Properties predicted by machine learning for real and hypothetical materials (not calculations):

Q: What does ML-HSE06 hybrid DFT give for a (010)-oriented surface of NaPb2IO6 in P2_1/c, monoclinic (from the bulk band edges)?
A: The electron affinity (EA) is 2.61 eV.